Output of a DFT surrogate for materials that may not exist (not first-principles results):

According to ML-r2SCAN+U, BaGeHfO6 (P1) has an elastic stiffness constant C$_{33}$ of 109 GPa.
At the ML-DFT-r2SCAN level, tetragonal CaHf$_{4}$Ru$_{5}$ (P4/mmm, #123) shows a transverse acoustic velocity of 2.64 km s⁻¹.
At the ML-DFT-r2SCAN level, tetragonal CaMgYZn (I4$_{1}$22, #98) shows an interband contribution to ε$_{2}$ at 0.75 eV of 52.
At the ML-DFT-r2SCAN level, Lu2HfSe5 (Pnma) shows a constant-volume specific heat capacity at 298 K of 0.209 J/(g K).
According to ML-r2SCAN+rVV10 with HSE06 band edges, interstitial H in KNdS2 (R-3m) (in the growth that favours it most) (remark: further charges may be stable) has a formation energy E$_{f}$ of the defect with charge -1 for a Fermi level at the top of the valence band of 3.93 eV.
According to ML-r2SCAN+rVV10, trigonal CaMn$_{2}$Bi$_{2}$ (P-3m1, #164) has a density ρ of 6.80 g/cm³.
At the ML-r2SCAN+rVV10 shifted to the HSE06 gap level, triclinic Ir$_{7}$H$_{14}$ClNS$_{2}$Ta (P-1, #2) shows an α$_{dir}$(589 nm) of 2.4 per μm.
According to ML-HSE06 with spin–orbit coupling, Al$_{0.125}$Ga$_{0.875}$As$_{0.5625}$Sb$_{0.4375}$/InAlAs (81.25% In) (substrate: InP(001)) has a predicted bandgap of the second layer of 0.75 eV.
At the ML-r2SCAN shifted to the HSE06 gap level, monoclinic Be$_{5}$Si$_{2}$N$_{6}$ (C2/c, #15) shows an ideal PCE at 0.5 μm absorber thickness (direct transitions only) of 0.0 %.
According to ML-DFT-r2SCAN, Pd8PtSb2 (C2/m) has a reflectivity (633 nm) of 62.4 %.
According to ML-r2SCAN+rVV10, Ga3Te4 (P-43m) has a magnetic moment per atom of 0.000 μ_B/atom.
At the ML-r2SCAN+U level, FeIn2GaO6 (Pmma) shows a Debye temperature θ$_{D}$ of 512 K.